Estimates for ideal, clean interfaces

[estimated r²SCAN+rVV10] P-3m1 CaCd2P2(0001) on R-3c Al2O3(0001): work of separation W_sep = 1.19 J/m2
[estimated r²SCAN+rVV10] Au (001)/B-ended VB₂ (0001) interface (remark: this method has passed no lab check, and failed one on pairs that react): work of separation W_sep = 2.58 J/m2
[estimated r²SCAN+rVV10] BP (100) with a Ta (100) overlayer (remark: this method failed a lab check: work of separation): work of separation W_sep = 5.46 J/m2
[estimated r²SCAN+rVV10] Cu3Au(111) on C-ended Ti3AlC(111) (antiperovskite structure) (remark: this method has passed no lab check, and failed one on pairs that react): work of separation W_sep = 3.04 J/m2